| Crystal | Method | Remark | Work of separation [J/m2] |
|---|---|---|---|
| cubic LaAlO$_{3}$(110) grown on trigonal SiO$_{2}$(01-11) | ML-r2SCAN+rVV10 | this method failed a lab check | 2.23 |
| I4/m Ti5Te4(100) on P2/c ScNbO4(010) | ML-r2SCAN+rVV10 | this method failed a lab check | 0.49 |
| Te(10-10) grown on hexagonal CdSe(10-10) | ML-r2SCAN+rVV10 | this method failed a lab check | 0.29 |
| Im-3m Na(100) on R-3m LiCoO2(10-14), fit 2 | ML-r2SCAN+rVV10 | this method failed a lab check | 0.87 |
| TiAlN$_{2}$(110) [rock salt (100)] grown on NaI(100) | ML-r2SCAN+rVV10 | this method failed a lab check | 0.35 |
| Cmcm NiB(111) on P63/m Nb3Se4(10-10) | ML-r2SCAN+rVV10 | this method failed a lab check | 1.67 |
| Ag$_{3}$PSe$_{4}$(010) grown on Bi$_{2}$Se$_{3}$O$_{10}$(110) | ML-r2SCAN+rVV10 | this method failed a lab check | 0.28 |
| SrS$_{2}$(001) grown on CaO(100) | ML-r2SCAN+rVV10 | this method failed a lab check | 0.32 |